| crystal | space group | case | functional | net magnetic moment change Δμ [μ_B] |
|---|---|---|---|---|
| NiMoO4 | C2/m | neutral vacancy on the oxygen sublattice, O-rich | ML-r2SCAN | -0.01 |
| Sr2Ta5O9 | P4/mmm | neutral vacancy on the strontium sublattice, Sr-rich | ML-r2SCAN | 0.00 |
| ZrGeO4 | I41/amd | neutral Ge vacancy, Ge-rich | ML-r2SCAN | -0.02 |
| BaSrF4 | Cmc21 | neutral vacancy on the strontium sublattice, Sr-rich | ML-r2SCAN+U | 1.37 |
| Ni4GeSi3 | P21/m | neutral vacancy on the nickel sublattice, Ni-rich | ML-r2SCAN | 0.00 |
| VGe2 | P6422 | neutral V vacancy, V-rich | ML-r2SCAN | 0.00 |
| YTiMnIr | F-43m | neutral vacancy on the manganese sublattice, Mn-rich | ML-r2SCAN | -1.31 |
| GeSnS | P4/nmm | neutral S vacancy, S-rich | ML-r2SCAN | 0.00 |